Rough figures, taken from calculations and perturbed at random

approximate HSE06 run on bixbyite Y2O3, complex of germanium replacing an yttrium atom and hafnium in place of one yttrium atom (remark: some electrons of Ge_Y(-2) may be the host's own) finished: complex binding energy, Ge_Y(-2) + Hf_Y(0) → Ge_Y–Hf_Y(-2) = 0.68 eV
approximate HSE06 run on BAs in F-43m, Na migration by the interstitial mechanism, zinc-blende, charge +1 finished: diffusion barrier (in all three dimensions) = 1.78 eV
approximate HSE06 run on In0.5Ga0.5As, with In and Ga in alternate (001) planes (the real alloy is mostly random), Si in place of one In atom next to the In vacancy (remark: v_In can rearrange into a lower defect) finished: neutral complex dissociation energy = 1.2 eV
approximate r2SCAN run on BeO, Zn_i^0, wurtzite finished: diffusion barrier (within the (0 0 1) plane) = 1.23 eV
approximate HSE06 run on monoclinic HfO2, one La atom in place of a host Hf atom immediately neighbouring a single Y atom replacing Hf (remark: the host may rearrange around La_Hf–Y_Hf(0)) finished: 0/-2 thermodynamic level (from VBM) = 1.25 eV
approximate HSE06 run on bixbyite In2O3 in Ia-3, Al on In's site next to Mg on In's site finished: 0/-1 charge-state transition energy above the VBM = 0.75 eV
approximate HSE06 run on GaN, interstitial P in charge state -1, wurtzite (remark: In r2SCAN a form with the displaced host atom further from the guest, or the host further rearranged, lies up to 0.5 eV below the lowest compact form) finished: migration barrier (within the (0 0 1) plane) = 2.27 eV
approximate HSE06 run on 4H-silicon carbide, complex of a vanadium atom occupying a Si lattice site and a C vacancy finished: binding energy (vanadium_Si⁻¹ + V_C⁻¹ -> (vanadium_Si–V_C)⁻², positive means attraction) = 3.32 eV